Predictions of a model fitted to DFT for known or invented materials (not simulated directly).

crystal & space group & theory & result \\
\hline
Ti2NiPt & Pmmn & ML-r2SCAN meta-GGA & interband ε2 (0.75 eV) 52 \\
CaSn₁₀Sb₄WO₂₄ & P-1, No. 2 & ML-r2SCAN meta-GGA & highest polar longitudinal frequency 799 cm-1 \\